formula, space group, theory, states at Fermi level [per eV per atom]
AlFe5Rh2, "Pn-3m, no. 224", ML-r2SCAN, 0.501